Estimates for ideal, clean interfaces

With estimated r2SCAN+rVV10, we obtain for Cmcm Pd3S(111) on Fm-3m Al(111) a work of separation of 3.73 J/m². With estimated r2SCAN+rVV10, we obtain for PbS(110) (Fm3̄m)/RbTbS₂(101̄4) (R3̄m) a work of separation of 0.5 J/m². Calculations on TaSi₂(101̄0) (P6₄22)/TiSi₂(111) (Fddd) with estimated r2SCAN+rVV10 yield a work of separation of 2.86 J/m². With estimated r2SCAN+rVV10, we obtain for Fd-3m LaPt2(111) on R-3m Al4C3(0001) (remark: this method failed a lab check: work of separation) a work of separation of 2.12 J/m². With estimated r2SCAN+rVV10, we obtain for YSi₂(001) (I4₁/amd)/ScPd₃(111) (Pm3̄m) a work of separation of 3.03 J/m². Calculations on Co(110) (Fm3̄m)/ZrTe₃(101̄) (P2₁/m) with estimated r2SCAN+rVV10 yield a work of separation of 1.9 J/m². With estimated r2SCAN+rVV10, we obtain for Tm(0001) (P6₃/mmc)/CuAlS₂(101) (I4̄2d) (remark: this method failed a lab check: work of separation) a work of separation of 2.48 J/m². With estimated r2SCAN+rVV10, we obtain for R-3m PtTe(0001) on R-3 Mo3Te4(01-12) a work of separation of 0.3 J/m². Calculations on HfSi(001) (Pnma)/NiSi(001) (Pnma) with estimated r2SCAN+rVV10 yield a work of separation of 2.79 J/m². Calculations on TiRu(110) (Pm3̄m)/ThSe₂(001) (Pnma) with estimated r2SCAN+rVV10 (remark: this method failed a lab check: work of separation) yield a work of separation of 2.17 J/m². Calculations on C(100) (Fd3̄m)/SrBi₂Ta₂O₉(100) (Cmc2₁) with estimated r2SCAN+rVV10 yield a work of separation of 3.93 J/m². Calculations on a Ba(110) coating on TiSi(110) with estimated r2SCAN+rVV10 (remark: this method has passed no lab check, and failed one on pairs that react) yield a work of separation of 1.64 J/m². Calculations on PtSe₂(0001) (P3̄m1)/ScPd₃(111) (Pm3̄m) with estimated r2SCAN+rVV10 yield a work of separation of 1.62 J/m². Calculations on RuAl(100) (Pm3̄m)/YMg(100) (Pm3̄m) with estimated r2SCAN+rVV10 yield a work of separation of 4.28 J/m². With estimated r2SCAN+rVV10, we obtain for Pt(100) (Fm3̄m)/Fe₂B(001) (I4/mcm) a work of separation of 5.15 J/m². Calculations on NdB₆(111) (Pm3̄m)/PtSe₂(0001) (P3̄m1) with estimated r2SCAN+rVV10 yield a work of separation of 0.65 J/m². With estimated r2SCAN+rVV10, we obtain for Cmcm Nb2B3(010) on I41/amd Zr9S2(001) a work of separation of 4.07 J/m². With estimated r2SCAN+rVV10, we obtain for HoTe(100) (Fm3̄m)/Ba₂ZnN₂(001) (I4/mmm) (remark: this method failed a lab check: work of separation) a work of separation of 1.28 J/m². Calculations on HgIn(011̄2) (R3̄m)/Ni₃Ge(110) (Pm3̄m) with estimated r2SCAN+rVV10 yield a work of separation of 3.3 J/m². Calculations on Pd₂Ge(112̄1) (P6̄2m)/MoN(112̄0) (P6₃mc) with estimated r2SCAN+rVV10 yield a work of separation of 2.67 J/m². With estimated r2SCAN+rVV10, we obtain for a Na(110) coating on Ca-terminated CaTiO₃(010) (remark: this method failed a lab check: a work of adhesion's change between two substrates) a work of separation of 0.48 J/m². With estimated r2SCAN+rVV10, we obtain for Cmc21 K2Se3(010) on Pbcn Rh2O3(100) a work of separation of 1.53 J/m². Calculations on MgGeAs₂(110) (I4̄2d)/CdSiAs₂(110) (I4̄2d) with estimated r2SCAN+rVV10 yield a work of separation of 1.43 J/m². Calculations on Os(0001) (P6₃/mmc)/Nb₃Te(111) (Pm3̄n) with estimated r2SCAN+rVV10 yield a work of separation of 4.69 J/m². Calculations on BiGaO₃(001) (Pcca)/CaF₂(110) (Fm3̄m) with estimated r2SCAN+rVV10 yield a work of separation of 0.67 J/m². Calculations on Hf₂Te(100) (C2/m)/PbSb₂O₆(101̄1) (P3̄1m) with estimated r2SCAN+rVV10 (remark: this method failed a lab check: work of separation) yield a work of separation of 2.53 J/m². Calculations on TiGa₃(101) (I4/mmm)/YAg(110) (Pm3̄m) with estimated r2SCAN+rVV10 yield a work of separation of 2.6 J/m². Calculations on P6322 Ni3N(0001) on P21 Te2O5(100) with estimated r2SCAN+rVV10 (remark: this method failed a lab check: work of separation) yield a work of separation of 2.69 J/m². With estimated r2SCAN+rVV10, we obtain for Pr(0001) (P6₃/mmc)/Sc₃InN(100) (Pm3̄m) a work of separation of 1.98 J/m². Calculations on PrBr₃(101̄0) (P6₃/m)/NaYS₂(0001) (R3̄m) with estimated r2SCAN+rVV10 yield a work of separation of 0.24 J/m². With estimated r2SCAN+rVV10, we obtain for Cu₆Sn₅(100) (C2/c)/TaSb₂(101̄) (C2/m) a work of separation of 1.35 J/m². With estimated r2SCAN+rVV10, we obtain for TaB₂(101̄2) (P6/mmm)/BaPd(010) (Cmcm) a work of separation of 2.26 J/m².